Estimated by a model fitted to DFT

At the surrogate r2SCAN+rVV10 level, cubic YSb (100) deposited on tetragonal ZrO₂ (101) (remark: this method failed a lab check: work of separation) shows an ideal work of separation of 0.95 J m⁻².
According to surrogate r2SCAN+rVV10, tetragonal CuAl₂ (110) deposited on hexagonal Dy (0001) has an ideal work of separation of 2.78 J m⁻².
At the surrogate r2SCAN+rVV10 level, tetragonal MnIr (112) deposited on cubic ScS (100) shows an ideal work of separation of 2.23 J m⁻².
According to surrogate r2SCAN+rVV10, cubic Ta₃Al₂C (100) deposited on W (100) (Pm3̄n) has an ideal work of separation of 5.61 J m⁻².
At the surrogate r2SCAN+rVV10 level, orthorhombic BiF₃ (100) deposited on orthorhombic BaCu₂Se₂ (101) shows an ideal work of separation of 1.13 J m⁻².
According to surrogate r2SCAN+rVV10, Fm-3m YB12(100) on Pm-3m MgAg(100) has an ideal work of separation of 2.53 J m⁻².
At the surrogate r2SCAN+rVV10 level, Fm-3m LaMg3(110) on Fm-3m Yb(100) shows an ideal work of separation of 1.64 J m⁻².
According to surrogate r2SCAN+rVV10, cubic Li₂Se (110) deposited on tetragonal CuGaTe₂ (110) has an ideal work of separation of 0.85 J m⁻².